Estimated by a model fitted to DFT

formula; space group; system; method; result
bixbyite In2O3; Ia-3; Sc on In's site next to interstitial Cu; ML-predicted HSE06; association energy (neutral defects, > 0 is attractive) 0.28 eV
alpha-Al2O3; R-3c, #167; complex of a sulfur atom occupying an oxygen lattice site and cobalt at an interstitial site (S_O–Co_i); ML-predicted HSE06; association energy ((S_O–Co_i)^{•••} formed from S_O^{•} + Co_i^{••}, > 0 is attractive) 0.11 eV
m-HfO2; -; complex of a calcium atom occupying a hafnium lattice site and a molybdenum atom occupying a hafnium lattice site (Ca_Hf–Mo_Hf); estimated HSE06; association energy ((Ca_Hf–Mo_Hf)′ formed from Ca_Hf′′ + Mo_Hf^{•}, > 0 is attractive) 0.65 eV
HfZrO4; Pc, #7; complex of a tungsten atom occupying a hafnium lattice site and the hafnium vacancy (W_Hf–V_Hf), modeled as an ordered alloy; surrogate HSE06; association energy (Fermi level in the middle of the gap, > 0 is attractive) 1.86 eV
AlN; -; complex of a carbon atom occupying a nitrogen lattice site and chromium at an interstitial site (C_N–Cr_i); ML-HSE06; association energy (Fermi level in the middle of the gap, > 0 is attractive) 1.48 eV
wurtzite ZnO; P63mc; Mg on Zn's site next to Mo on Zn's site; estimated HSE06; association energy ((Mg_Zn–Mo_Zn)^{•} formed from Mg_Zn^{×} + Mo_Zn^{•}, > 0 is attractive) 0.01 eV
HfSiO4; I41/amd; Cd on Hf's site next to P on O's site; ML-HSE06; association energy (Fermi level at the conduction band minimum, > 0 is attractive) -0.37 eV
diamond cubic Si; Fd-3m; interstitial Cl next to interstitial O; ML-predicted HSE06; association energy ((Cl_i–O_i)^{•} formed from Cl_i^{•} + O_i^{×}, > 0 is attractive) 0.72 eV
GaN; -; complex of an aluminum atom occupying a gallium lattice site and an arsenic atom occupying a gallium lattice site (Al_Ga–As_Ga); surrogate HSE06; association energy ((Al_Ga–As_Ga)^{••} formed from Al_Ga^{×} + As_Ga^{••}, > 0 is attractive) -0.03 eV
InGaZnO4; P2/m; Ga on Zn's site next to interstitial Fe, an ordered alloy; ML-predicted HSE06; association energy (Fermi level in the middle of the gap, > 0 is attractive) -0.64 eV
wurtzite BeO; P6_3mc, #186; complex of a lithium atom occupying a beryllium lattice site and the oxygen vacancy (Li_Be–V_O); ML-HSE06; association energy ((Li_Be–V_O)^{•} formed from Li_Be′ + V_O^{••}, > 0 is attractive) 2.39 eV
m-ZrO2; -; complex of a cadmium atom occupying a zirconium lattice site and a magnesium atom occupying a zirconium lattice site (Cd_Zr–Mg_Zr); ML-HSE06; association energy ((Cd_Zr–Mg_Zr)^{•} formed from Cd_Zr^{×} + Mg_Zr^{•}, > 0 is attractive) 0.86 eV